Within ML-r2SCAN, SrCaTi$_{2}$Hf$_{2}$O$_{10}$ (P2$_{1}$, #4) is found to have a bulk modulus of elasticity of 158 GPa.
Y$_{3}$MnAu$_{5}$ (P6$_{3}$/mcm, #193) was studied in ML-r2SCAN+rVV10, where its bulk modulus of elasticity equals 99 GPa.
Cr$_{2}$CoPt$_{5}$ (P-1, #2) was studied in ML-r2SCAN, where its bulk modulus of elasticity equals 208 GPa.
Within ML-r2SCAN, Sr$_{8}$Pd$_{2}$Au (C2/m, #12) is found to have a bulk modulus of elasticity of 19 GPa.